Estimates for ideal, clean interfaces

With estimated r²SCAN+rVV10, we obtain for Nb21S8 (110) (I4/m) deposited on B13C2 (01-12) (R-3m) a work of separation per unit area of 4.9 J/m^2.
Calculations on ZrTe (10-10) (P-6m2) deposited on LaZn5 (0001) (P6/mmm) with estimated r²SCAN+rVV10 yield a work of separation per unit area of 1 J/m^2.
With estimated r²SCAN+rVV10, we obtain for LaCd (111) (Pm-3m) deposited on Rh (100) (Fm-3m) a work of separation per unit area of 3.8 J/m^2.
Calculations on Sr2NI (0001) (R-3m) deposited on RbLuSe2 (11-20) (R-3m) with estimated r²SCAN+rVV10 yield a work of separation per unit area of 0.3 J/m^2.